Estimates for ideal, clean interfaces

[estimated r2SCAN+rVV10] NbAs (103)/YB4 (100) junction: work of separation = 1.99 J m-2